These calculated values have been blurred a little, so none is exact.

The approximate r2SCAN functional places the top of the highest hop in which the guest moves for V_O-mediated C_O diffusion in silicon dioxide (P3221, no. 154, α-quartz, doubly negative) (remark: The r2SCAN search in the smaller supercell gave a path whose top lies 0.4 eV above this path's highest saddle in that same cell; In r2SCAN a form with the empty site further from the guest, or the host further rearranged, lies up to 0.8 eV below the lowest compact form; The r2SCAN search in 72 sites also met a path whose top is at only about 4.2 eV; The lowest form's or the saddle's largest moves, in the smaller cell and then in HSE06, add up to over 0.8 Å, so HSE06's value is less sure) at 4.64 eV.
For the top of the highest hop in which the guest moves for V_O-mediated S_O diffusion in beryllia (P63mc, no. 186, wurtzite, doubly positive), the approximate HSE06 value is 1.31 eV.
Entry for V_S-mediated Se_S diffusion in zinc(II) sulfide (F-43m, no. 216, zinc-blende, net charge 0) (remark: The r2SCAN search in 64 sites also met a path whose top is at only about 2.9 eV; The lowest form's or the saddle's largest moves, in the smaller cell and then in HSE06, add up to over 0.8 Å, so HSE06's value is less sure): approximate r2SCAN top of the highest hop in which the guest moves = about 2.99 eV.
In this work, the top of the highest hop in which the guest moves for Hf migration by the vacancy mechanism in TiO2 (P42/mnm, rutile, on Ti's site, paired with a vacancy of Ti, charge -4) at the approximate HSE06 level is 2.54 eV.
Applied to V_O-mediated S_O diffusion in gallia (C2/m, no. 12, β-phase, doubly positive), approximate r2SCAN gives the top of the highest hop in which the guest moves as about 1.39 eV.
Within the approximate HSE06 approximation, the top of the highest hop in which the guest moves for V_O-mediated C_O diffusion in aluminium oxide (C2/m, no. 12, θ-phase, doubly negative) (remark: At the highest saddle the closed shell isn't the lowest electronic state) takes the value 3.81 eV.
Q: What is the approximate r2SCAN top of the highest hop in which the guest moves for V_Ca-mediated Ni_Ca diffusion in calcium fluoride (Fm-3m, no. 225, fluorite-type, doubly negative, unpaired electrons: 2)? A: 1.2 eV.
We consider V_Cu-mediated Pd_Cu diffusion in copper, for which the approximate r2SCAN top of the highest hop in which the guest moves is about 0.80 eV.
For V_O-mediated F_O diffusion in aluminium oxide (R-3c, no. 167, corundum, singly positive) (remark: At the highest saddle the closed shell isn't the lowest electronic state), the top of the highest hop in which the guest moves expected from approximate HSE06 is about 5.10 eV.
For V_C-mediated Al_C diffusion in carbon (Fd-3m, no. 227, diamond-cubic, doubly negative, unpaired electrons: 1) (remark: The r2SCAN search in the smaller supercell gave a path whose top lies 0.2 eV above this path's highest saddle in that same cell), we find the approximate HSE06 top of the highest hop in which the guest moves to be 7.71 eV.
Based on approximate r2SCAN, the top of the highest hop in which the guest moves for V_Co-mediated Ru_Co diffusion in cobalt (P63/mmc, no. 194, hcp) is estimated at about 0.36 eV.
